crystal  space group  method  result
Cd3Te2Se  Cc  ML-DFT (r2SCAN)  ion-clamped dielectric constant 7.3
tetragonal ordered Sc0.2In0.8N  #87  ML-DFT (r2SCAN)  ε_elec from r2SCAN 9